Estimates from a network trained on simulations for known or invented materials.

Within ML-r2SCAN meta-GGA, an amorphous SiO2/HfO2 gate stack with 75% Po–25% Te oxide dipole layer (remark: a learned potential made the glass; this method failed a lab check; the HfO2 is largely crystalline) is found to have a V_th shift of -0.891 V.